| Compound | Space group | Case | Method | Remark | Result |
|---|---|---|---|---|---|
| amorphous Ge0.28Si0.1As0.22Se0.4 | - | - | ML-r2SCAN with HSE06's shift | a learned potential made the glass; this method failed a lab check | estimated optical band gap E_g from the Tauc plot 1.06 eV |
| DyCoIn | P-62m | - | ML-r2SCAN+rVV10 | 4f levels left out | estimated E_gap 0.00 eV |
| CsTl2Bi3Te6 | P4/nmm | (0 0 1) slab | ML-r2SCAN+rVV10 | - | E_vac − E_VBM 3.54 eV |
| Ca3Ga2P4 | C2/c | P vacancy | ML-HSE06 | further charges may be stable | trap level E_t − E_v (+/0) 0.76 eV |
| ZnAlPSe | R3m | zinc-site silver (AgZn), at the allowed chemical potentials that minimize its formation energy | ML-r2SCAN with HSE06 band edges | further charges may be stable | formation energy with the Fermi level at midgap 0.52 eV |
| MnSnGeO5 | P-1 | - | ML-r2SCAN+U | without LO-TO splitting | highest Γ-point phonon frequency 841 1/cm |
| amorphous Ge0.05As0.14Te0.66Se0.15 | - | - | ML-r2SCAN+D3 | a learned potential made the glass | estimated band gap E_g excluding band-tail states 1.01 eV |
| WCo2B2 | I4/mmm | - | ML-PBEsol | - | shear elastic modulus 202 GPa |
| tetragonal RbN3(112)/kesterite-type Cu2ZnSnS4(001) heterostructure | - | - | ML-r2SCAN+rVV10 with HSE06 band edges | - | valence-band offset (film minus the substrate) -1.91 eV |
| ScS3 | P2_1/m | (1 0 -1) slab | ML-r2SCAN+rVV10 | - | surface energy 0.32 J m-2 |
| 1L MoSi2N4/Ir(110) | - | - | ML-r2SCAN+rVV10 with HSE06 band edges | this method failed a lab check | E_c − E_F at the interface 0.28 eV |
| Ta2Rh2GaSb | I-42d | - | ML-HSE06 | - | clamped-ion dielectric permittivity ε(∞) 17.0 |
| amorphous Sn0.38Ga0.32Zn0.3O1.54 | - | - | ML-r2SCAN+rVV10 | a learned potential made the glass | density 5.99 g/cm^3 |
| C6H8Cl2N2Pt | P2/c | - | ML-r2SCAN+rVV10 | - | hole eff. mass 5.0 m0 |
| YZn4Ge2 | Pbam | - | ML-r2SCAN | - | shear elastic modulus 36.0 GPa |
| BaCd2O3 | C2/m | - | ML-r2SCAN+rVV10 | - | hole eff. mass 1.51 m0 |
| amorphous Ge0.15As0.22S0.63 | - | - | an ML model of a learned potential | - | density 2.71 g/cm^3 |
| LiInTeSe | Cmc2_1 | vacant tellurium site (VTe) | ML-HSE06 | further charges may be stable | trap level E_t − E_v (0/-) 1.95 eV |
| Na2SrV4O12 | P4/nbm | - | ML-r2SCAN | - | m_e* 10.9 m0 |
| MgW2Cl10 | Cc | - | ML-r2SCAN+U+rVV10 and HSE06 | - | clamped-ion dielectric permittivity ε(∞) 3.86 |
| Sr2Pt5Si3 | Ibam | (0 1 1) slab | ML-r2SCAN | - | workfunction 3.54 eV |
| TaWMn2 | Fm-3m | - | ML-r2SCAN | - | estimated E_gap 0.00 eV |
| cubic CeO2(110) on top of L12-ordered CuAu3(110), lattice match 3 | - | - | ML-r2SCAN+rVV10 | this method failed a lab check | separation work 1.58 J m-2 |
| Br dissolved in Al at 750 K | - | - | ML-r2SCAN | - | Gibbs free energy of grain boundary segregation -1.61 eV |